Estimated by a model fitted to DFT

Compound & Space group & Case & Method & Result \\
\hline
germanium & - & complex of substitutional O on the Ge sublattice and Zn replacing a Ge atom & ML-estimated HSE06 & binding energy, neutral complex from neutral partners 2.5 eV \\
zinc-blende GaAs & F-43m & complex of substitutional Cu on the Ga sublattice and interstitial F & ML-HSE06 & pair binding energy for a Fermi level at the valence band's top 0.4 eV \\